Formula  Theory  Remark  Contact angle [degrees]
TiN(001) in contact with Pb-terminated PbTiO₃(100) (tetragonal perovskite type)  ML-r2SCAN+rVV10  this method failed a lab check  121
Bi(0001) in contact with Sr-terminated SrHfO₃(010) (orthorhombic perovskite type)  ML-r2SCAN+rVV10  this method failed a lab check  74
Sr(111) in contact with MgO(110) (rock salt type)  ML-r2SCAN+rVV10  this method failed a lab check  2
Pt(111) in contact with PtSi(210) (MnP type)  ML-r2SCAN+rVV10  this method failed a lab check  43
Zn(0001) on Zr-ended SrZrO3(010) (orthorhombic perovskite structure)  ML-r2SCAN+rVV10  this method failed a lab check  68
Al(001) in contact with TaB(111) (CrB type)  ML-r2SCAN+rVV10  this method failed a lab check  0
Bi(0001) in contact with KMgF₃(110) (cubic perovskite type)  ML-r2SCAN+rVV10  this method failed a lab check  103
Co(0001) in contact with LiYF₄(112) (scheelite type)  ML-r2SCAN+rVV10  this method failed a lab check  143
Pd(111) on WB(110) (α-MoB structure)  ML-r2SCAN+rVV10  this method failed a lab check  1
Ga(010) on Pt2Si(101) (ThH2 structure)  ML-r2SCAN+rVV10  this method failed a lab check  33
Al(001) in contact with S-terminated Ti₂SC(0001) (211 MAX type)  ML-r2SCAN+rVV10  this method failed a lab check  64
Al(111) in contact with Ti₂N(111) (anti-rutile type)  ML-r2SCAN+rVV10  this method failed a lab check  1